Q: What does ML-r2SCAN+rVV10 with HSE06 band edges give for an YB₁₂(100)/SrSnO₃(001) stack, lattice match 2 (remark: this method failed a lab check)?
A: The φ_Bn is -0.1 eV.

Q: What does ML-r2SCAN with hybrid band edges give for amorphous Ge0.5Nb0.5O1.37N0.59 on 4H-SiC (remark: a learned potential made the glass; this method failed a lab check)?
A: The electron barrier height is -0.2 eV.

Q: What does an ML model of a dielectric-dependent hybrid with spin–orbit coupling give for β-Ga2O3/β-Al1.25In0.5Ga0.25O3 on β-Al0.25In0.25Ga1.5O3(−201) (remark: this method failed a lab check)?
A: The barrier height for electrons going from β-Ga₂O₃ to β-Al₁.₂₅In₀.₅Ga₀.₂₅O₃ is 0.7 eV.

Task: estimate the ML-r2SCAN+rVV10 result for K2NdP5O15 in Cc.
Answer: shear elastic modulus 26 GPa

Q: What does ML-DFT (r2SCAN) give for Ca₄CoZn₃ intermetallic in Pmm2?
A: The plasma frequency is 3.0 eV.

Q: What does ML-r2SCAN+rVV10 give for the (010) surface of La6Au5Sn in Cmmm?
A: The work function Φ is 3.1 eV.

Q: What does ML-DFT (r2SCAN) give for Rb₂NaAl₆F₂₁ (rubidium sodium aluminum fluoride) in Pmc2₁?
A: The ε(0) is 6.2.

Task: estimate the ML-r2SCAN+rVV10 result for AlF₃(101̄4) on top of ZrSi₂(001), lattice match 3 (remark: this method failed a lab check).
Answer: separation work 0.9 J/m2

Task: estimate the ML-hybrid DFT (HSE06) result for MnO₆Sr₂Te in Fm3̄m.
Answer: ΔE_f -2.2 eV atom⁻¹

Q: What does ML-r2SCAN with HSE06 band edges give for a TiCu₂Al/GaAs(110) Schottky contact (remark: this method failed a lab check)?
A: The φ_Bn is 0.4 eV.

Q: What does ML-DFT (r2SCAN) give for a neutral vacant S site in CaGa₂S₄ (calcium gallium sulfide) in Fddd (S-rich)?
A: The formation enthalpy is 3.0 eV.

Q: What does ML-DFT (r2SCAN) give for a V₂Ga₅/InP(110) Schottky contact?
A: The energy per unit interface area is 1.0 J/m2.

Q: What does ML-r2SCAN+U and HSE06 give for As₃ClMn₆O₁₆Pb₂ in P1̄?
A: The ε(0) is 16.

Q: What does ML-HSE06 with spin–orbit coupling give for the Zn₀.₈₇₅Mg₀.₁₂₅S₀.₆₈₇₅Se₀.₂₅Te₀.₀₆₂₅/In₀.₈₇₅Ga₀.₁₂₅As₀.₁₂₅P₀.₈₇₅ heterojunction on AlAs(001) (remark: this method failed a lab check)?
A: The barrier height for holes going from Zn₀.₈₇₅Mg₀.₁₂₅S₀.₆₈₇₅Se₀.₂₅Te₀.₀₆₂₅ to In₀.₈₇₅Ga₀.₁₂₅As₀.₁₂₅P₀.₈₇₅ is -0.8 eV.

Task: estimate the ML-HSE06 with spin–orbit coupling result for the GaAs₀.₃₁₂₅P₀.₆₈₇₅/Si₀.₈₇₅Ge₀.₁₂₅ heterojunction on AlP(001) (remark: this method failed a lab check).
Answer: barrier height for electrons going from GaAs₀.₃₁₂₅P₀.₆₈₇₅ to Si₀.₈₇₅Ge₀.₁₂₅ -0.5 eV

Task: estimate the ML-DFT (r2SCAN) result for Ba2OsAl4Ga2 in I4/mmm.
Answer: incompressibility 48 GPa

Q: What does ML-DFT (r2SCAN) give for a Mo₂C/CdS(0001̄) Schottky contact?
A: The energy per unit interface area is 1.1 J/m2.

Task: estimate the ML-r2SCAN with HSE06 band edges result for Ba on the Y site in Ba₃Cl₂O₅Y₂ in I4/mmm (in the growth that favours it most) (remark: further charges may be stable).
Answer: energy of defect formation with the Fermi level at the gap centre 1.4 eV

Task: estimate the ML-DFT (r2SCAN) result for Hf15TiO32 in R3m.
Answer: estimated energy gap 3.8 eV

Task: estimate the ML-r2SCAN+rVV10 with HSE06 band edges result for BiOCl(001) covered by CuAu(101).
Answer: φ_Bn 0.1 eV

Q: What does ML-r2SCAN with HSE06's shift give for amorphous Y82Hf14Zr4 oxynitride with 44% N (remark: a learned potential made the glass; this method failed a lab check)?
A: The estimated Tauc gap energy E_T is 3.1 eV.

Task: estimate the ML-DFT (r2SCAN) result for ScNbO₄ (scandium niobium oxide) in C2/m (remark: without LO-TO splitting).
Answer: ω_max(Γ) 884 cm⁻¹

Q: What does ML-DFT (r2SCAN) give for the (201) facet of TaPd₂Sn₃ intermetallic in Pbcm?
A: The work function Φ is 4.4 eV.

Task: estimate the ML model of the study of adsorption in HSE06+D4 (starting from r2SCAN's structures) result for the (011̄1) facet of AlBeCuS₇Si₂ in P3₁.
Answer: adsorption energy ΔE_H calculated with HSE06+D4 0.0 eV